Machine-learning estimates, not calculations

estimated HSE06 hybrid DFT gives the In_Hf–H_i center in ferroelectric orthorhombic hafnium oxide a pairing energy for neutral pair from neutral constituents (> 0 is attractive) of 5.25 eV.